Estimates for ideal, clean interfaces

* NiAl(110)/N-ended Ti3AlN(111) (antiperovskite structure): surrogate r2SCAN+rVV10 (remark: this method has passed no lab check, and failed one on pairs that react) work of interfacial separation per unit area 2.76 J m⁻²
* Si3N4(11-20) [P63/m]/LiAlGe(110) [F-43m] junction: surrogate r2SCAN+rVV10 interface separation energy 1.98 J m⁻²
* TiAl3(001) [I4/mmm]/Pd(100) [Fm-3m] junction: surrogate r2SCAN+rVV10 interface separation energy 5.86 J m⁻²
* Pm-3m TbMg(100) on I4/mmm TiAl3(101): surrogate r2SCAN+rVV10 interface separation energy 2.73 J m⁻²
* Co(0001)/ZrSi(210) (FeB structure): surrogate r2SCAN+rVV10 (remark: this method has passed no lab check, and failed one on pairs that react) work of interfacial separation per unit area 3.61 J m⁻²
* Mo(110) [Im-3m]/Nb5Te4(110) [I4/m] junction: surrogate r2SCAN+rVV10 interface separation energy 2.26 J m⁻²
* HfB2(0001) [P6/mmm]/ZrSi2(010) [Cmcm] junction: surrogate r2SCAN+rVV10 interface separation energy 5.54 J m⁻²
* NdPt2(111) [Fd-3m]/Li3Sb(100) [Fm-3m] junction: surrogate r2SCAN+rVV10 (remark: this method failed a lab check: work of separation) interface separation energy 1.97 J m⁻²
* Cmcm TiSi2(010) on I4/mcm Ta2Si(101): surrogate r2SCAN+rVV10 interface separation energy 3.95 J m⁻²
* Fm-3m Ag(100) on Pnma PrScO3(101): surrogate r2SCAN+rVV10 (remark: this method failed a lab check: work of separation) interface separation energy 0.98 J m⁻²
* W(100) [Im-3m]/Zr3AlN(010) [Cmcm] junction: surrogate r2SCAN+rVV10 interface separation energy 4.96 J m⁻²
* ScSi(001) [Cmcm]/Nb3Pt(110) [Pm-3n] junction: surrogate r2SCAN+rVV10 interface separation energy 3.71 J m⁻²